{"compound": "Al₂PtLa", "space_group": "Cmcm, No. 63", "method": "ML-DFT (r2SCAN)", "C12 [GPa]": 51}
{"compound": "Zr₇Pt₃", "space_group": "Im3̄m, No. 229", "method": "ML-DFT (r2SCAN)", "C12 [GPa]": 104}
{"compound": "Mn3Ni2Si", "space_group": "Fd-3m", "method": "ML-DFT (r2SCAN)", "C12 [GPa]": 80}
{"compound": "Sc6CoAu2", "space_group": "P-62m", "method": "ML-DFT (r2SCAN)", "C12 [GPa]": 74}
{"compound": "ZrTa2Mn3Fe6", "space_group": "P4/mmm", "method": "ML-DFT (r2SCAN)", "C12 [GPa]": 87}
{"compound": "Y9Co3Ni3P8S4", "space_group": "Pm", "method": "ML-r²SCAN+rVV10", "C12 [GPa]": 64}
{"compound": "Ge8H8O14P2Sn4", "space_group": "P21/c", "method": "ML-r²SCAN+rVV10", "C12 [GPa]": 10}
{"compound": "orthorhombic NH₄MnF₃", "method": "ML-r²SCAN+U", "C12 [GPa]": 36}
{"compound": "MgLaCa₂", "space_group": "P4mm, No. 99", "method": "ML-DFT (r2SCAN)", "C12 [GPa]": 9}
{"compound": "Zr₂MgS₄", "space_group": "Fd3̄m, No. 227", "method": "ML-DFT (r2SCAN)", "C12 [GPa]": 70}
{"compound": "ZnAg₈Y₃", "space_group": "R3m, No. 160", "method": "ML-DFT (r2SCAN)", "C12 [GPa]": 68}
{"compound": "AlW₄Y₅", "space_group": "P4/mmm, No. 123", "method": "ML-DFT (r2SCAN)", "C12 [GPa]": 62}
{"compound": "TiAlSbPd₂Pt₄", "space_group": "Cm, No. 8", "method": "ML-DFT (r2SCAN)", "C12 [GPa]": 156}
{"compound": "SnMnRuO₆", "space_group": "Pc, No. 7", "method": "ML-r²SCAN+U", "C12 [GPa]": 189}
{"compound": "V₂PtIn", "space_group": "Pmmn, No. 59", "method": "ML-DFT (r2SCAN)", "C12 [GPa]": 85}
{"compound": "BiGeSe4", "space_group": "P21212", "method": "ML-DFT (r2SCAN)", "C12 [GPa]": 13}
{"compound": "La₈Ge₅Bi", "space_group": "I4̄, No. 82", "method": "ML-DFT (r2SCAN)", "C12 [GPa]": 29}
{"compound": "Mn₂Cr", "space_group": "P3̄m1, No. 164", "method": "ML-DFT (r2SCAN)", "C12 [GPa]": 38}
{"compound": "Sn₂MoNi", "space_group": "P6̄m2, No. 187", "method": "ML-DFT (r2SCAN)", "C12 [GPa]": 100}
{"compound": "Mg₂Rh₂La₃Si₄", "space_group": "Pm3̄m, No. 221", "method": "ML-DFT (r2SCAN)", "C12 [GPa]": 58}
{"compound": "Al₂RuBa", "space_group": "P6₃/mmc, No. 194", "method": "ML-DFT (r2SCAN)", "C12 [GPa]": 52}
{"compound": "Ca2Mg16Ga", "space_group": "R3m", "method": "ML-DFT (r2SCAN)", "C12 [GPa]": 20}
{"compound": "N₄H₁₀Cl₄O₂W", "space_group": "Cc, No. 9", "method": "ML-r²SCAN+rVV10", "C12 [GPa]": 14}
{"compound": "Bi₃Pt", "space_group": "Im3̄, No. 204", "method": "ML-r²SCAN+rVV10", "C12 [GPa]": 49}
{"compound": "Ag₃SmS₃", "space_group": "R3̄, No. 148", "method": "ML-DFT (r2SCAN)", "C12 [GPa]": 44}
{"compound": "ZrScN₂", "space_group": "Cmmm, No. 65", "method": "ML-DFT (r2SCAN)", "C12 [GPa]": 117}
{"compound": "Nb₂ZrS₆", "space_group": "C2/m, No. 12", "method": "ML-r²SCAN+rVV10", "C12 [GPa]": 18}
{"compound": "Ru₅Fe₃Al₃Mn₃Ca₃", "space_group": "I4₁md, No. 109", "method": "ML-DFT (r2SCAN)", "C12 [GPa]": 59}
{"compound": "BiLaO₃", "space_group": "R3c, No. 161", "method": "ML-DFT (r2SCAN)", "C12 [GPa]": 58}
{"compound": "AgK₂P", "space_group": "Cmcm, No. 63", "method": "ML-r²SCAN+rVV10", "C12 [GPa]": 15}
{"compound": "Pd₄Rh₂Co₃", "space_group": "C2/m, No. 12", "method": "ML-DFT (r2SCAN)", "C12 [GPa]": 159}
{"compound": "GaAu₂Mg₃", "space_group": "P4/mmm, No. 123", "method": "ML-DFT (r2SCAN)", "C12 [GPa]": 69}